# Learned estimates of DFT results for materials that may not exist (not simulated directly)

With ML-r²SCAN, we obtain for amorphous SiO2/HfO2 with an oxide layer of 50% Gd and 50% Pr (remark: a learned potential made the glass; this method failed a lab check; the HfO2 is largely crystalline) a change in threshold voltage of -0.54 V.
Calculations on the amorphous SiO2/HfO2 interface modified by an oxide layer of 75 at.% La and 25 at.% Tc on a cation basis with ML-r²SCAN (remark: a learned potential made the glass; this method failed a lab check; the HfO2 is largely crystalline) yield a change in threshold voltage of -0.53 V.
Calculations on the amorphous SiO2/HfO2 interface modified by an oxide layer of 50 at.% Cs and 50 at.% Pm on a cation basis with ML-r²SCAN (remark: a learned potential made the glass; this method failed a lab check; the HfO2 is largely crystalline) yield a change in threshold voltage of -1.25 V.
With ML-r²SCAN, we obtain for the amorphous SiO2/HfO2 interface modified by an oxide layer of 75 at.% Sn and 25 at.% Ta on a cation basis (remark: a learned potential made the glass; this method failed a lab check; the HfO2 is largely crystalline) a change in threshold voltage of -0.09 V.
With ML-r²SCAN, we obtain for amorphous SiO2/HfO2 with an oxide layer of 75% Dy and 25% Ce (remark: a learned potential made the glass; this method failed a lab check; the HfO2 is largely crystalline) a change in threshold voltage of -0.44 V.
Calculations on amorphous SiO2/HfO2 with an oxide layer of 75% Nb and 25% W with ML-r²SCAN (remark: a learned potential made the glass; this method failed a lab check; the HfO2 is largely crystalline) yield a change in threshold voltage of -0.23 V.
With ML-r²SCAN, we obtain for amorphous SiO2/HfO2 with an oxide layer of 75% Be and 25% Tl (remark: a learned potential made the glass; this method failed a lab check; the HfO2 is largely crystalline) a change in threshold voltage of -0.30 V.
Calculations on amorphous SiO2/HfO2 with an oxide layer of 50% Ce and 50% Tb with ML-r²SCAN (remark: a learned potential made the glass; this method failed a lab check; the HfO2 is largely crystalline) yield a change in threshold voltage of -0.46 V.
With ML-r²SCAN, we obtain for the amorphous SiO2/HfO2 interface modified by an oxide layer of 75 at.% Na and 25 at.% Ba on a cation basis (remark: a learned potential made the glass; this method failed a lab check; the HfO2 is largely crystalline) a change in threshold voltage of -1.57 V.
With ML-r²SCAN, we obtain for the amorphous SiO2/HfO2 interface modified by an oxide layer of 50 at.% Ta and 50 at.% Mg on a cation basis (remark: a learned potential made the glass; this method failed a lab check; the HfO2 is largely crystalline) a change in threshold voltage of -0.18 V.
Calculations on the amorphous SiO2/HfO2 interface modified by an oxide layer of 75 at.% Sn and 25 at.% Rb on a cation basis with ML-r²SCAN (remark: a learned potential made the glass; this method failed a lab check; the HfO2 is largely crystalline) yield a change in threshold voltage of -0.59 V.
With ML-r²SCAN, we obtain for amorphous SiO2/HfO2 with an oxide layer of 75% Dy and 25% Po (remark: a learned potential made the glass; this method failed a lab check; the HfO2 is largely crystalline) a change in threshold voltage of -0.68 V.